NdS (100) (Fm3̄m)/YSi₂ (101̄1) (P6/mmm) | ML-r2SCAN+rVV10 (remark: this method failed a lab check) | work of separation: 1.2 J/m²
P4/mbm Mo3B2(100) on I41/a SrAu2O4(100) | ML-r2SCAN+rVV10 (remark: this method failed a lab check) | work of separation: 5.2 J/m²
Co (110) (Fm3̄m)/SnF₃ (100) (Fm3̄m) | ML-r2SCAN+rVV10 (remark: this method failed a lab check) | work of separation: 0.9 J/m²
Pnma TiSi(110) on I-42d CuGaS2(101) | ML-r2SCAN+rVV10 (remark: this method failed a lab check) | work of separation: 1.5 J/m²
PtSi (100) (Pnma)/XeF₂ (101) (I4/mmm) | ML-r2SCAN+rVV10 (remark: this method failed a lab check) | work of separation: 2.8 J/m²
ZrGe₂ (010) (Cmcm)/ZrO₂ (001) (P4₂/nmc) | ML-r2SCAN+rVV10 (remark: this method failed a lab check) | work of separation: 1.9 J/m²
Au (110) (Fm3̄m)/TiAl (001) (P4/mmm) | ML-r2SCAN+rVV10 (remark: this method failed a lab check) | work of separation: 4.5 J/m²
CaZn₂As₂ (0001) (P3̄m1)/ScAlN₂ (010) (Pmc2₁) [wurtzite (10-10)] | ML-r2SCAN+rVV10 (remark: this method failed a lab check) | work of separation: 1.6 J/m²
Al (111) (Fm3̄m)/Mo₃Si (111) (Pm3̄n) | ML-r2SCAN+rVV10 (remark: this method failed a lab check) | work of separation: 4.1 J/m²
InSiTe₃ (0001) (P3̄1m)/GeO₂ (110) (P4₂/mnm), fit 3 | ML-r2SCAN+rVV10 (remark: this method failed a lab check) | work of separation: 0.3 J/m²
LaBi (100) (Fm3̄m)/CdZnTe₂ (001) (P4̄m2) [zincblende (100)] | ML-r2SCAN+rVV10 (remark: this method failed a lab check) | work of separation: 0.8 J/m²
Zn (0001) (P6₃/mmc)/MnF₂ (100) (P4₂/mnm) | ML-r2SCAN+rVV10 (remark: this method failed a lab check) | work of separation: 0.4 J/m²